Sr2PdF6 (space group Cmce, no. 64) by ML-r²SCAN -> static dielectric constant κ 6.18
Y2O3 (space group Ia-3, no. 206), O vacancy diffusion, ion charge: -2, path: the easiest by ML-r2SCAN on a learned potential's paths -> migration barrier 1.00 eV
Au3Ru/a-SiO2 by ML-r²SCAN (remark: a learned potential made the glass) -> work per unit area to separate the interface without relaxation 0.09 J/m2
AlN(000-1)/LaCu2 interface by ML-r2SCAN with HSE06 band edges (remark: this method failed a lab check) -> n-type Schottky barrier height 2.81 eV